A dilute Au solute in Hf [P63/mmc] was studied in ML-DFT-r2SCAN, where its E_sol relative to the pure solute element equals -0.46 eV.
Within ML-r2SCAN+rVV10, amorphous Ge24As48S28 (remark: a learned potential made the glass) is found to have a density ρ of 4.09 g/cm³.
Within an ML model of a learned potential, glassy SiMgON (30.8 at.% Si, 9.2 at.% Mg, 38.4 at.% O and 21.6 at.% N) is found to have a density ρ of 2.68 g/cm³.
Within ML-r2SCAN with HSE06 band edges, F on O's site in TiNb3O6 [R-3] (remark: further charges may be stable) is found to have an E(1+/0) - E_VBM of 1.11 eV.
the YCu5/GaN(000-1) interface was studied in ML-r2SCAN with HSE06 band edges (remark: this method failed a lab check), where its Ec − EF at the interface equals 0.63 eV.
Within ML-r2SCAN+U, a (10-13)-oriented FeRh2InO6 surface [P-6m2] is found to have an E_surf of 1.65 J m-2.
a film of CuAl2(101) on YN(100) was studied in ML-r2SCAN+rVV10 with HSE06 band edges (remark: this method failed a lab check), where its Ec − EF at the interface equals -0.29 eV.
Within an ML model of a dielectric-dependent hybrid + SOC, β-Al1.5Ga0.5O3/β-AlGaO3 on β-Ga2O3(010) (remark: this method failed a lab check) is found to have an electron barrier from the first layer into the second layer of -0.38 eV.